Surrogate-model predictions for materials that may not exist (not first-principles results)

We ran ML-r2SCAN+rVV10 on a neutral missing magnesium atom (v_Mg) in Ba₂Mg₁₅Al₂ intermetallic [No. 166] (in the magnesium-rich limit) and found that its ΔEf is 0.9 eV.

When Sr₅GeSb₄ [No. 83] is calculated with ML-r2SCAN meta-GGA, the rigidity modulus is 21 GPa.

We ran ML-HSE06 hybrid DFT on Ba₄Hf₃WSe₁₂ (barium hafnium tungsten selenide) [No. 123] and found that its predicted band gap is 0.0 eV.

We ran ML-r2SCAN+rVV10 on Ta₂CAs [No. 194] and found that its predicted band gap is 0.0 eV.

We ran ML-r2SCAN meta-GGA on MgY2ZrN4 [Fmm2] (remark: without LO-TO splitting) and found that its top zone-centre optical mode is 622 cm⁻¹.

When a Pb₃Pt/a-HfO₂ stack is calculated with ML-r2SCAN meta-GGA (remark: a learned potential made the glass), the work of separation W_sep without relaxation is 0.2 J/m^2.

We ran ML-r2SCAN meta-GGA on the (111) surface of Sr5Fe6O14 [P21/c] and found that its specific surface energy is 1.0 J/m^2.

When AlVFe₂P₁₄Pb₂ [No. 160] is calculated with ML-r2SCAN, quasi-harmonic to first order, the r²SCAN orientation-averaged coefficient of linear thermal expansion at 300 K is 8 ×10⁻⁶ K⁻¹.

When ML WSSe (S side down) supported on copper(100) is calculated with ML-r2SCAN+rVV10, the ideal work of separation (unrelaxed) is 1.0 J/m^2.

We ran ML-r2SCAN meta-GGA on amorphous Te65Ti35 oxide (remark: a learned potential made the glass) and found that its static dielectric constant is 24.

When F on S's site in MgSc2S4 [Fd-3m] is calculated with ML-r2SCAN with HSE06 band edges (remark: further charges may be stable), the ε(+/0) − Ev is 2.6 eV.

We ran ML-r2SCANh on In14Ga13As2P27 [R3] and found that its formation enthalpy is -0.4 eV per atom.

When GaCr₄Pt₈ intermetallic [No. 216] is calculated with ML-r2SCAN, quasi-harmonic to first order, the r²SCAN orientation-averaged coefficient of linear thermal expansion at 300 K is 10 ×10⁻⁶ K⁻¹.

We ran ML-r2SCAN meta-GGA on Y2PdGa6 [P-3m1] and found that its Drude plasma frequency is 4.4 eV.

We ran ML-r2SCAN meta-GGA on La₃Ge₂Pt₇ [No. 166] and found that its formation enthalpy is -1.0 eV per atom.

When Sc₂Fe₂Br (scandium iron bromide) [No. 194] is calculated with ML-r2SCAN meta-GGA, the formation enthalpy is -0.5 eV per atom.